Estimates, from a fitted model

Columns: ML-estimated melting point [kelvin]; ML-estimated formation energy [eV atom⁻¹]; ML-estimated highest phonon frequency [THz]; ML-estimated linear expansion coefficient [10⁻⁶/K]; ML-estimated characteristic Debye temperature [kelvins]
B₆₀Li₄: 2013, -0.17, 35, 7.1, 1300
In2CuSe3Br: 1073, -0.63, 6.8, 11.8, 180
Tl₂SiAs₂S₆: 733, -0.42, 16, 19.8, 180
hafnium bismuth oxide Hf₀.₈₈Bi₀.₁₂O₁.₉₂₅: 2185, -3.5, 24, 6.6, 400
niobium iron palladium sulfide Nb₂Fe₀.₂₅Pd₀.₇₅S₅: 1365, -1.0, 13, 11.3, 260
potassium lanthanum bromide K₃LaBr₆: 895, -2.1, 5.5, 32.6, 150
Al₂PrSCl₇: 684, -2.1, 16, 20.2, 200
intermetallic AuPt: 1593, 0.03, 4.5, 10.6, 210